Estimated by a model fitted to DFT

BaNb4O6(100) deposited on ScSb(100) / ML-predicted r2SCAN+rVV10 / work of separation (WoS): 2.41 J/m²
FeNi3(111) deposited on NbIr(101) / ML-predicted r2SCAN+rVV10 / work of separation (WoS): 4.58 J/m²